Surrogate-model predictions

Within surrogate r2SCAN, the +1 state of the Re_Si-V_Si pair in Si (Fd-3m) (diamond-cubic) is found to have a rate-limiting migration barrier of 2.18 eV.
Within ML-HSE06, Cu interstitial in charge state 0 in monoclinic HfO2 is found to have a long-range migration barrier of 1.99 eV.
The Cl_N substitutional defect paired with one Mg atom in place of a host Ga atom at nearest-neighbour distance in wurtzite GaN was studied in ML-HSE06, where its binding energy of the +1 complex equals 1.37 eV.
A complex of a Co_i interstitial and a Na_i interstitial in 4H-SiC was studied in ML-predicted HSE06, where its binding energy (positive if they attract) (Fermi level at the conduction band's bottom) equals 0.86 eV.
The Co_i defect adjacent to one Mo atom in place of a host Ga atom in β-Ga2O3 was studied in ML-HSE06, where its binding energy (positive if they attract) (Fermi level at the conduction band's bottom) equals 0.12 eV.
In replacing a Si atom paired with a vacant N site in beta-Si3N4 (P63/m) was studied in ML-HSE06 (remark: shallow levels aren't counted), where its +2/0 charge-state transition energy above the VBM equals 0.98 eV.
One N atom in an interstitial position paired with an extra H atom between lattice sites at nearest-neighbour distance in wurtzite ZnO was studied in ML-estimated HSE06, where its binding energy (positive if they attract) (Fermi level at the valence band's top) equals -0.46 eV.
W on Al's site next to interstitial C in alpha-Al2O3 was studied in ML-predicted HSE06, where its complex binding energy for total charge -1 equals 2.69 eV.
The 1NN complex of the Lu-on-Ge substitution with a single Fe atom replacing Ge in rutile GeO2 was studied in ML-estimated HSE06, where its binding energy (Fermi level at mid-gap) equals -0.14 eV.
A complex of C at an O site and a Cu atom at an interstitial site in bixbyite In2O3 was studied in ML-HSE06 (remark: shallow levels aren't counted), where its location of ε(+3/+1) above the valence band edge equals 2.08 eV.
Interstitial Ru diffusion in BN (P63/mmc) (hexagonal, charge +3) was studied in surrogate r2SCAN, where its migration barrier equals 0.97 eV.
Within surrogate r2SCAN, the C interstitial with charge +2 in HfSiO4 (I41/amd) (zircon-type) is found to have a migration enthalpy of 1.53 eV.
Within estimated r2SCAN, the +1 state of Mn interstitial in BAs (F-43m) (zinc-blende) is found to have a diffusion barrier of 1.32 eV.
Within estimated r2SCAN, Fe_Al bound to a nearest-neighbour Al vacancy with charge -2 in AlN (wurtzite) is found to have a kinetic barrier to long-range diffusion of 2.56 eV.
Within ML-predicted HSE06, a complex of Mg in place of one Si atom and a V_Si vacancy in alpha-quartz SiO2 (P3221) (remark: shallow levels aren't counted) is found to have a -1/-2 ionization level above the VBM of 3.7 eV.
As substituting O and migrating via a O vacancy [-1] in BeO (P63mc) (wurtzite) was studied in ML-r2SCAN, where its migration energy equals 4.9 eV.
Within ML-HSE06, one B atom in place of a host Ga atom as a nearest neighbour of the Zn_Ga substitutional defect in crystalline InGaZnO4, with Ga and Zn ordered in rows (remark: shallow levels aren't counted) is found to have a thermodynamic charge transition level (0/-1) from the valence band of 0.84 eV.
Substitutional tungsten on the lanthanum sublattice next to zirconium substituting for lanthanum in hexagonal La2O3 was studied in ML-predicted HSE06, where its binding energy (positive if they attract) (W_La(-1) + Zr_La(+1) → W_La–Zr_La(0)) equals 0.48 eV.
Sr on Al's site next to interstitial O in cubic AlAs was studied in ML-predicted HSE06 (remark: shallow levels aren't counted), where its energy of the 0/-1 transition below the conduction band bottom equals 1.48 eV.
The Ti_Zn-V_Zn complex in cubic ZnTe was studied in ML-predicted HSE06, where its binding energy for E_F pinned at the valence band's top equals 0.52 eV.
Within estimated r2SCAN, interstitially diffusing Co carrying total charge +2 in TiO2 (P42/mnm) (rutile) is found to have a hopping barrier for long-range diffusion of 0.82 eV.
Within estimated HSE06, a nearest-neighbor pair of a F interstitial and a vacant Zr site in Hf0.5Zr0.5O2 in hafnia's polar orthorhombic form, with Hf and Zr in alternate (001) planes is found to have a complex binding energy with E_F at the conduction band's bottom of 0.33 eV.